Surrogate-model predictions for real and hypothetical materials (not simulated directly).

C2EuMgO6 in R3m, rhombohedral, migration of the C interstitial, ion charge: 1, path: the easiest by ML-HSE06 on a learned potential's paths -> activation barrier for hopping 1.0 eV
film of V5Si3 on c-BN (001) by ML-r2SCAN with HSE06 band edges (remark: this method failed a lab check) -> electron barrier height 3.1 eV